Surrogate-model predictions

polar orthorhombic HfO2, Sr_Hf-Cu_i pair | ML-estimated HSE06 (remark: shallow levels aren't counted) | ε(-1/-3) − E_V: 5.14 eV
4H-SiC [P63mc], interstitial C next to a Na atom at an interstitial site | surrogate HSE06 (remark: shallow levels aren't counted) | +2/+1 thermodynamic level (from VBM): 0.88 eV
hexagonal La2O3 [P-3m1], Cl interstitial beside a Be atom at an interstitial site | ML-HSE06 (remark: shallow levels aren't counted) | ε(+1/-1) above the valence band maximum: 4.16 eV
α-Al2O3 [R-3c], missing oxygen atom beside tellurium at an oxygen site | estimated HSE06 (remark: shallow levels aren't counted) | E(+4/+3) − E_VBM: 0.9 eV
beta-Ga2O3, O_Ga-O_i complex | surrogate HSE06 (remark: shallow levels aren't counted) | transition level above valence band (0/-1): 2.43 eV
crystalline InGaZnO4, with Ga and Zn ordered in rows, Na in place of one In atom beside a Hf atom occupying an In site | ML-estimated HSE06 (remark: shallow levels aren't counted) | ε(0/-1) referenced to the valence band edge: 0.62 eV
α-quartz SiO2 [P3221], Li interstitial with one As atom in place of a host Si atom as its nearest neighbour | estimated HSE06 (remark: shallow levels aren't counted) | location of ε(0/-2) above the valence band edge: 7.29 eV
monoclinic ZrO2 [P21/c], 1NN complex of an interstitial C atom with substitutional N on the O site | ML-HSE06 (remark: shallow levels aren't counted) | transition level for +1/0 relative to the VBM: 3.39 eV
rutile TiO2 [P42/mnm], nearest-neighbour configuration of the Li interstitial and the Ca_Ti substitutional defect | ML-predicted HSE06 (remark: shallow levels aren't counted) | transition level above valence band (+1/-1): 0.54 eV
wurtzite ZnO [P63mc], nearest-neighbor pair of Se in place of one O atom and Ca substituting for Zn | estimated HSE06 (remark: shallow levels aren't counted) | +3/+2 level, VBM-referenced: 0.04 eV
bixbyite In2O3 [Ia-3], B on In's site next to Hf on In's site | ML-estimated HSE06 (remark: shallow levels aren't counted) | energy of the +2/+1 transition above the valence band top: 0.41 eV
hafnon, HfSiO4, In substituting for Hf paired with a Sr_Si substitution | ML-HSE06 (remark: shallow levels aren't counted) | -1/-2 ionization level above the VBM: 2.38 eV